Q: What does ML-r2SCAN+rVV10 give for a RbGeI$_3$(102) slab (Pna2$_1$, #33)?
A: The ionisation energy is 5.4 eV.

Task: estimate the ML-r2SCAN with HSE06 band edges result for Mg$_\text{Ga}$ in Ga$_5$La$_3$O$_{12}$ (Ia$\bar{3}$d, #230) (at the chemical potential limit most favorable to the defect) (remark: further charges may be stable).
Answer: formation energy ΔE$_f$ with the Fermi level at the center of the bandgap 0.1 eV

Task: estimate the ML-HSE06 + spin-orbit coupling result for ZnS0.5Te0.5/Zn0.1875Mg0.8125Se on GaAs(001) (remark: this method failed a lab check).
Answer: valence band lineup (first layer measured from the second layer) 1.2 eV

Q: What does ML-r2SCAN with HSE06's shift give for amorphous ZrO$_2$-La$_2$O$_3$-K$_2$O (molar ratio 77.3:16.6:6.1) (remark: a learned potential made the glass; this method failed a lab check)?
A: The estimated E$_g$ (Tauc) is 5.2 eV.

Task: estimate the ML-r2SCAN result for bismuth in tungsten at 550 K.
Answer: segregation free energy at grain boundaries (ΔF$_{seg}$) -2.3 eV

Q: What does ML-r2SCAN give for W$_3$CuHf$_2$O$_{11}$ (Cmcm, #63)?
A: The shear modulus G is 92 GPa.

Task: estimate the ML-r2SCAN+rVV10 result for BBiAs$_2$O$_8$ (P$\bar{3}$1m, #162).
Answer: shear modulus G 65 GPa

Task: estimate the ML-r2SCAN+rVV10 result for Hf(0001) on Al-ended V2AlC(0001) (211 MAX structure) (remark: this method failed a lab check).
Answer: work of separation W$_{sep}$ 3.8 J/m^2

Task: estimate the ML-r2SCAN+rVV10 result for amorphous SiO$_2$-HfO$_2$-Al$_2$O$_3$-Ga$_2$O$_3$ (molar ratio 42.9:34.4:16:6.7) (remark: a learned potential made the glass).
Answer: formation energy E$_f$ -3.1 eV/atom

Task: estimate the ML-PBEsol result for Pd$_{15}$NiFe$_2$Y$_6$ (Pm, #6).
Answer: room-temperature resistivity 31 μΩ·cm

Q: What does ML-r2SCAN+rVV10 give for amorphous Si$_{0.3}$C$_{0.7}$ (mass density 3.013 g cm⁻³) (remark: a learned potential made the glass)?
A: The formation energy E$_f$ is 0.5 eV/atom.

Task: estimate the ML-r2SCAN result for the (Ag_Zn + Zn_Ag) defect complex in ZnAgF$_3$ (R$\bar{3}$, #148) (charge: 0).
Answer: ΔE for site exchange of a nearby atom pair 1.2 eV

Q: What does ML-r2SCANh give for Ca$_4$SbCl$_5$ (Cmmm, #65)?
A: The high-frequency relative permittivity is 3.6.

Q: What does ML-r2SCAN+rVV10 with HSE06 band edges give for a cubic rubidium manganese fluoride (100)/cubic aluminum phosphide (100) junction?
A: The valence band lineup (film measured from the substrate) is -1.5 eV.

Q: What does ML-r2SCAN+rVV10 give for KMgPO4·6H2O (Pmn21)?
A: The hole effective mass is 19 m_e.

Q: What does ML-r2SCAN+U give for GaCu$_2$O$_4$ (Imma, #74)?
A: The hole effective mass is 2.7 m_e.